Estimates for ideal, clean interfaces

## I-43d Y2C3(100) on Cmcm HfGe2(010)
estimated r2SCAN+rVV10 results
work of separation: 2.3 J/m^2

## A15 Cr₃Si(110)/orthorhombic ScSi(111)
estimated r2SCAN+rVV10 results
work of separation: 4.1 J/m^2

## orthorhombic BaTiO₃(100)/hexagonal Al₅C₃N(0001)
estimated r2SCAN+rVV10 results
work of separation: 1.8 J/m^2

## anti-ThCr2Si2-type Gd₂BiO₂(101)/rhombohedral LiPb(10-11)
estimated r2SCAN+rVV10 results
work of separation: 1.1 J/m^2

## Ba(110)/Si-terminated 312 MAX-structured Ti₃SiC₂(0001) interface
estimated r2SCAN+rVV10 results
remark: this method has passed no lab check, and failed one on pairs that react
work of separation: 2.4 J/m^2

## cubic YbHg(111)/hexagonal WC(10-10)
estimated r2SCAN+rVV10 results
work of separation: 2.3 J/m^2

## B2 HoRh(110)/hexagonal TaSi₂(0001)
estimated r2SCAN+rVV10 results
work of separation: 3.5 J/m^2

## Pm-3m Pd3Sn(100) on Fm-3m Cu(110)
estimated r2SCAN+rVV10 results
work of separation: 3.4 J/m^2

## tetragonal Zr₉S₂(001)/fcc Co(100)
estimated r2SCAN+rVV10 results
work of separation: 4 J/m^2

## Fm-3m Co2MnAl(110) on Fm-3m YSe(100)
estimated r2SCAN+rVV10 results
work of separation: 1.9 J/m^2

## hexagonal WN(0001)/cubic CsF(110)
estimated r2SCAN+rVV10 results
remark: this method failed a lab check: work of separation
work of separation: 0.8 J/m^2

## fluorite-type NiSi₂(110)/cubic PbTe(100)
estimated r2SCAN+rVV10 results
remark: this method failed a lab check: work of separation
work of separation: 0.7 J/m^2

## Na(110) on Sn-ended CaSnO3(010) (orthorhombic perovskite structure)
estimated r2SCAN+rVV10 results
remark: this method failed a lab check: a work of adhesion's change between two substrates
work of separation: 1.8 J/m^2

## C15 PrMg₂(110)/orthorhombic Co₂Si(101)
estimated r2SCAN+rVV10 results
work of separation: 3.4 J/m^2

## R-3m PtTe(0001) on Fm-3m Au(110)
estimated r2SCAN+rVV10 results
work of separation: 1.3 J/m^2

## Fm-3m LaS(100) on P63/mmc Os(0001)
estimated r2SCAN+rVV10 results
work of separation: 2.4 J/m^2